Surrogate-model predictions

{"compound": "silicon", "system": "Au substituting for Si in the first coordination shell of the Na_Si substitutional defect", "method": "estimated HSE06", "reaction energy gain for Au_Si(0) + Na_Si(0) → Au_Si–Na_Si(0) [eV]": 2.19}
{"compound": "antiferrodistortive SrTiO3", "system": "Ca on the Ti site paired with substitutional Li on the Ti sublattice", "method": "ML-HSE06", "binding energy (positive if they attract) (Ca_Ti(-2) + Li_Ti(-1) → Ca_Ti–Li_Ti(-3)) [eV]": 0.19}
{"compound": "wurtzite ZnO", "system": "As substituting for Zn paired with the Ag-on-Zn substitution at nearest-neighbour distance", "method": "surrogate HSE06", "fixed-charge binding energy (q = +1) [eV]": 1.17}
{"compound": "monoclinic HfO2", "space_group": "P21/c", "system": "Li on Hf's site next to S on O's site", "method": "ML-predicted HSE06", "binding energy with the Fermi level at mid-gap [eV]": 1.52}
{"compound": "alpha-SnO", "system": "Hf substituting for Sn adjacent to K substituting for Sn", "method": "ML-estimated HSE06", "binding energy (positive if they attract) (Hf_Sn(0) + K_Sn(-1) → Hf_Sn–K_Sn(-1)) [eV]": 0.01}
{"compound": "quartz (SiO2)", "space_group": "P3221", "system": "Br_O-Ga_Si complex", "method": "ML-estimated HSE06", "binding energy for E_F pinned at mid-gap [eV]": 2.04}
{"compound": "2H-WS2", "space_group": "P63/mmc", "system": "substitutional gallium on the sulfur sublattice next to an extra, interstitial iron atom", "method": "ML-estimated HSE06", "pair binding energy (Ga_S(-1) + Fe_i(+1) → Ga_S–Fe_i(0)) [eV]": 1.61}
{"compound": "bulk 2H-MoS2", "system": "Ge substituting for Mo paired with substitutional N on the S sublattice", "method": "estimated HSE06", "equilibrium binding energy at mid-gap [eV]": -0.22}
{"compound": "cubic In2O3", "system": "O on In's site next to Ti on In's site", "method": "ML-predicted HSE06", "binding energy of the complex formed via O_In(+1) + Ti_In(+1) → O_In–Ti_In(+2) [eV]": 0.28}
{"compound": "anatase TiO2", "system": "first-neighbour pair formed by Sn substituting for Ti and one Ga atom in place of a host O atom", "method": "ML-HSE06", "binding energy of the complex formed via Ga_O(+3) + Sn_Ti(0) → Ga_O–Sn_Ti(+3) [eV]": 0.25}
{"compound": "diamond", "system": "Zn substituting for C beside B replacing a C atom", "method": "ML-predicted HSE06", "neutral binding energy [eV]": 2.7}
{"compound": "zinc-blende ZnS", "space_group": "F-43m", "system": "first-neighbour pair formed by F occupying one S site and the Nb-on-Zn substitution", "method": "ML-predicted HSE06", "association energy for F_S(-1) + Nb_Zn(0) → F_S–Nb_Zn(-1) [eV]": 0.85}
{"compound": "InGaZnO4", "space_group": "P2/m", "system": "nearest-neighbor pair of Si on the Zn site and an Ag_In substitution, an ordered alloy", "method": "ML-estimated HSE06", "binding energy with the Fermi level at mid-gap [eV]": 1.38}
{"compound": "wurtzite GaN", "system": "vacancy on the N sublattice directly beside one In atom in place of a host Ga atom", "method": "ML-estimated HSE06", "binding energy of the 0 complex [eV]": 0.75}
{"compound": "bixbyite Sc2O3", "system": "first-neighbour pair formed by substitutional Al on the Sc site and Br substituting for O", "method": "ML-HSE06", "binding energy, neutral complex from neutral partners [eV]": 1}
{"compound": "β-Ga2O3", "system": "Zr-on-Ga substitution adjacent to Sr substituting for Ga", "method": "ML-estimated HSE06", "binding energy with pair and constituents neutral [eV]": 3.8}
{"compound": "beta-Si3N4", "space_group": "P63/m", "system": "silver substituting for silicon next to phosphorus on the nitrogen site", "method": "ML-HSE06", "fixed-charge binding energy (q = 0) [eV]": 3.34}
{"compound": "monoclinic ZrO2", "space_group": "P21/c", "system": "Sn on Zr's site next to Sr on Zr's site", "method": "ML-HSE06", "Fermi-level-dependent binding energy at the conduction band's bottom [eV]": -0.51}
{"compound": "h-BN", "space_group": "P63/mmc", "system": "P_B substitution beside substitutional oxygen on the nitrogen sublattice", "method": "ML-predicted HSE06", "pair binding energy at total charge 0 [eV]": 2.63}
{"compound": "hexagonal La2O3", "system": "Al on La's site next to interstitial C", "method": "ML-HSE06", "binding energy for Al_La(0) + C_i(-2) → Al_La–C_i(-2) [eV]": 0.9}
{"compound": "hafnon, HfSiO4", "system": "Y in place of one Si atom beside a Sb_Si substitution", "method": "estimated HSE06", "complex binding energy with E_F at mid-gap [eV]": 0.31}
{"compound": "Cu2O", "space_group": "Pn-3m", "system": "Ni_i interstitial beside Ca on the Cu site", "method": "estimated HSE06", "energy gain upon Ca_Cu(-1) + Ni_i(0) → Ca_Cu–Ni_i(-1) [eV]": 0.4}
{"compound": "4H-SiC", "space_group": "P63mc", "system": "Sn_C-Sn_C pair", "method": "estimated HSE06", "binding energy evaluated at mid-gap [eV]": -0.48}
{"compound": "orthorhombic Si2N2O", "system": "nearest-neighbour pair of an interstitial Ni atom and C occupying one Si site", "method": "ML-predicted HSE06", "binding energy in the neutral charge state [eV]": 0.88}